Estimated by a model fitted to DFT

Calculations on C on Al's site next to C on N's site in wurtzite AlN [P63mc] with ML-predicted hybrid DFT (HSE06) (remark: shallow levels aren't counted) yield a (4+/1+) defect level above the top of the valence band of 0.79 eV.
Calculations on C on N's site next to C on Si's site in β-Si3N4 [P63/m] with surrogate hybrid DFT (HSE06) yield a binding energy ((C$_{N}$-C$_{Si}$)$^{0}$ from C$_{N}^{0}$ + C$_{Si}^{0}$, isolated defects minus complex) of 1.45 eV.
Calculations on the indium-sodium pair (In$_{Ga}$–Na$_{Ga}$) in wurtzite gallium nitride with ML-estimated hybrid DFT (HSE06) (remark: shallow levels aren't counted) yield a (1+/0) defect level above the top of the valence band of 0.11 eV.
Calculations on a complex of chromium at an interstitial site and vanadium at an interstitial site in 4H-silicon carbide with ML-hybrid DFT (HSE06) (remark: shallow levels aren't counted) yield a (0/1−) defect level below the bottom of the conduction band of 0.11 eV.